Surrogate-model predictions for real and hypothetical materials (not first-principles results):

Calculations on amorphous Ge0.9Ti0.1O2 on GaN with ML-r2SCAN with hybrid band edges (remark: a learned potential made the glass; this method failed a lab check) yield a conduction-edge offset (barrier for electrons) of 1.12 eV.

Calculations on CaMgSc4O8 (R3m) with ML-TASK yield an estimated Eg of 5.53 eV.

Calculations on Sr2MgPN (P2_1/m) with ML-r2SCAN yield a hole effective mass of 0.69 m₀.

Calculations on Mn9Fe2N8 (R3m) with ML-r2SCAN yield a mean linear CTE at 300 K of 9.0 ppm/K.

Calculations on a dilute Te dopant in Ag (I4_1/amd) with ML-r2SCAN yield an impurity solution energy relative to its pure element of 0.20 eV.

Calculations on C(111) (Fd-3m)/GaPO4(0001) (P3_121) with ML-r2SCAN+rVV10 with HSE06 band edges yield a band offset VBM(C) − VBM(GaPO4) of 2.13 eV.

Calculations on Fr2H5Se10O5 (Cm) with ML-r2SCAN+rVV10 yield a formation energy per atom of -0.73 eV/atom.

Calculations on La2Pd2S5 (P4_2/m) with ML-HSE06 yield an estimated Eg of 1.71 eV.

With ML-r2SCAN+U, we obtain for CaNi3O4 (Ama2) a shear modulus of 84 GPa.

With ML-r2SCAN+rVV10 with HSE06 band edges, we obtain for the point defect N_Te in Cu2InAlTe4 (I-4) (remark: further charges may be stable) a (0/-) charge transition level above the VBM of 0.03 eV.

With ML-r2SCAN+D3, we obtain for amorphous Se-Ge-S (28 at.% Ge and 23 at.% S, balance Se) (remark: a learned potential made the glass) an energy of formation per atom of -0.18 eV/atom.

Calculations on Pt3Sn(111)/Mo2C(110) (ζ-Fe2N structure) with ML-r2SCAN+rVV10 (remark: this method failed a lab check) yield a work of separation of 3.82 J m⁻².